According to ML-hybrid DFT (HSE06), orthorhombic Pb3SnO7 in Cmmm has an estimated bandgap energy of 0.00 eV.
According to ML-hybrid DFT (HSE06), triclinic C26H10F2N4S2 in P-1 has an estimated bandgap energy of 1.71 eV.
At the ML-hybrid DFT (HSE06) level, monoclinic Re2HCl3 in C2/m shows an estimated bandgap energy of 2.64 eV.
At the ML-hybrid DFT (HSE06) level, triclinic C12H8Cl5NO in P-1 shows an estimated bandgap energy of 4.15 eV.
At the ML-hybrid DFT (HSE06) level, triclinic Ti5Cr2Te4PdPt in P-1 shows an estimated bandgap energy of 0.00 eV.
According to ML-GW (G0W0@r²SCAN), cubic Ce3N4 in I-43d has an estimated bandgap energy of 1.78 eV.
According to ML-hybrid DFT (HSE06), trigonal BaCdBe2(BO3)2F2 in P-3 has an estimated bandgap energy of 6.41 eV.
At the ML-hybrid DFT (HSE06) level, tetragonal HfCuPdRhSe6 in P4/mmm shows an estimated bandgap energy of 0.00 eV.
According to ML-HSE06+D3, tetragonal ordered Hg0.2Cd0.8S in I-4m2 has an estimated bandgap energy of 1.74 eV.
At the ML-DD-r²SCANH with spin-orbit coupling level, triclinic Y4PoSeN2O7 in P-1 shows an estimated bandgap energy of 2.66 eV.
At the ML-hybrid DFT (HSE06) level, Ca3SbO in Pm-3m shows an estimated bandgap energy of 0.00 eV.
According to ML-hybrid DFT (HSE06), trigonal Ba3Fe3SbGe2O14 in P321 has an estimated bandgap energy of 4.04 eV.